Learned estimates of DFT results for possibly hypothetical materials

formula & space group & method & electron effective mass [m_e] \\
\hline
AsH$_4$HCO$_2$ & P6$_3$/mmc, hexagonal & ML-r²SCAN+rVV10 & 0.86 \\
Y3Sn3GeAuSe9 & P2/m & ML-r²SCAN+rVV10 & 0.33 \\
Si$_5$O(AsO$_4$)$_6$ & P$\bar{3}$1c, trigonal & ML-r²SCAN+rVV10 & 0.60 \\
Ba$_2$ThMoO$_6$ & Imm2, orthorhombic & ML-r²SCAN+U & 1.40 \\